Values estimated by a neural network for real and hypothetical materials.

Ga9Co2Ba in P6/mmm by ML-r²SCAN => maximum Drude plasma frequency 3.54 eV
Al2Zr2Sr in Immm by ML-r²SCAN => maximum Drude plasma frequency 3.58 eV